Neural-network predictions (not first-principles results):

Compound & Space group & Functional & Estimated Eg [eV] \\
\hline
Ac2Nb4Ge6S14O7 & P21/m & ML-HSE06 & 1.5 \\
SrB4S7 & I41/amd & ML-HSE06 & 3.5 \\
C₆H₄BF₃O₂ & #2 & ML-HSE06 & 4.1 \\
TiCuSc₂O₆ & #14 & ML-HSE06 & 3.3 \\